Calculated results with some random noise added

At the approximate r2SCAN meta-GGA level, diffusion of interstitial Cr in ordered ferroelectric HZO (space group Pc) (neutral charge state, unpaired electrons: 2) (remark: If the spin changes on the way, to 4 unpaired electrons, the barrier in r2SCAN could be as low as 1.94 eV; If the spin changes on the way, to 4 unpaired electrons, the barrier in HSE06 could be as low as 1.79 eV) shows a barrier to migration in the [1 0 0] direction of 2.74 eV.
At the approximate HSE06 hybrid DFT level, a complex of Be substituting for B and Mg substituting for B in hexagonal boron nitride (remark: Be_B–Mg_B(-1) has rearranged away from the named sites) shows a complex binding energy (isolated defects minus complex) for Be_B^- + Mg_B^0 -> (Be_B–Mg_B)^- of 1.28 eV.
At the approximate HSE06 hybrid DFT level, a complex of Sc substituting for Hf and Sc substituting for Hf in monoclinic hafnia (remark: the host may rearrange around Sc_Hf–Sc_Hf(+2); the host may rearrange around Sc_Hf–Sc_Hf(+1)) shows a charge-state transition level (2+/+) under the CBM of 5.83 eV.
According to approximate HSE06 hybrid DFT, a complex of Ge substituting for Zr and Hf substituting for Zr in monoclinic zirconium dioxide has a complex binding energy (isolated defects minus complex) for Ge_Zr^+ + Hf_Zr^0 -> (Ge_Zr–Hf_Zr)^+ of -0.4 eV.